Estimates, from a fitted model

For each compound: ML-estimated E_g [eV]; ML-estimated total thermal conductivity [W/(m K)]; ML-estimated static dielectric constant; ML-estimated Young's modulus E [gigapascals]; ML-estimated highest phonon frequency [cm-1]
Cu2.8S0.2NO0.396: 1.5 2.4 11.8 80 740
Ti0.85V0.15O2: 2.2 3.5 65 230 840
Ag1.07Tl0.03Pt0.83Ni0.14Bi0.97Se2.96 (P212121): 0.59 0.41 32.5 43 220
RbZn0.2Cu1.8N2: 1.3 2.3 10.2 53 920
Cs2Bi0.7In0.3AgBr6: 2.2 0.32 12.3 23 190
SrAs2F12: 7.8 1.4 4.88 25 770
C4CuN4Sr: 3.9 2.3 3.90 20 2100
B2GeH6S: 4.8 3.1 5.4 17 2500
CuNbRb2Te4: 1.4 0.9 8.8 19 260
CaCe2S3.68Se0.32: 2.2 1.4 16.3 90 310
ZnHf0.9Ti0.1N2: 2.5 4.4 31.4 220 740
K0.75Rb0.25Cl: 8.2 3.0 4.84 23 160
BaGaMg2N3: 2.5 2.8 16.6 150 660
CsDySe2: 3.0 1.6 11.1 58 180
ErK2O7Tm3: 5.3 1.9 14.6 140 640
Br5DyHg: 3.4 0.44 9.6 19 220
GdFe0.76In0.24O3: 2.3 3.5 27.2 200 670
BiFS (Pnma): 1.8 1.2 61 53 360
Si0.92Se0.08O2: 6.9 4.0 5.1 90 1200
As5In6Sb: 0.23 7.7 15.7 67 220
MgN2Zn2: 1.9 6.2 25.0 190 490
CsPbBr2.48Cl0.52: 2.5 0.28 24.5 20 140
Cu7IMnSe5: 1.1 0.9 13.0 54 250
NaTe2Y: 2.3 2.0 13.7 48 170
CsClO2F2 (Pca21): 6.9 0.61 5.5 13 940
S5Sm2Zr: 1.7 1.4 26.1 110 360
P4N3Cl9.9Br1.1: 3.7 1.2 4.49 13 1000
Ba2GaLiO4: 4.9 2.3 14.3 100 700
ZnAg2Si0.97Ge0.03Se4: 2.3 0.42 9.2 48 420
Li7Nb0.9P0.1N4: 3.2 3.7 13.5 150 830
Sr0.51Be0.49Te: 2.4 1.9 11.2 56 460
Zn0.94Hg0.06AgPS4: 2.7 1.0 9.5 54 540